compound  theory  remark  Schottky barrier Φn [eV]
C2/c CaAl4O7(100) covered by Im-3m Nb(111)  ML-r2SCAN+rVV10 with HSE06 band edges  this method failed a lab check  1.18
Pnma PtGe(011) on Fm-3m ZrO2(111)  ML-r2SCAN+rVV10 with HSE06 band edges  this method failed a lab check  1.31
I-42d CaGeN2(110) covered by Pnma Co2Si(001)  ML-r2SCAN+rVV10 with HSE06 band edges  this method failed a lab check  2.13
P-4m2 CdZnTe2(112) [zincblende (110)] covered by P42/mnm MoO2(001)  ML-r2SCAN+rVV10 with HSE06 band edges  this method failed a lab check  0.77
I4/mcm BaTe2(100) covered by R-3m PtCoO2(0001)  ML-r2SCAN+rVV10 with HSE06 band edges  this method failed a lab check  1.06
I41/amd YPO4(100) covered by C2/m Ni3Sn4(100)  ML-r2SCAN+rVV10 with HSE06 band edges  this method failed a lab check  3.25
Fd-3m Ge(110) covered by Fm-3m Cu(111), coincidence cell 3  ML-r2SCAN+rVV10 with HSE06 band edges  this method failed a lab check  0.62
R-3m CuCrO2(11-20) covered by C2/m Ni3Sn4(100)  ML-r2SCAN+rVV10 with HSE06 band edges  this method failed a lab check  1.79